Estimated by a model fitted to DFT

According to ML-estimated r2SCAN, the 0 state of C atom at an interstitial site in SnO2 (space group P42/mnm) (rutile) has a migration barrier of 1.58 eV.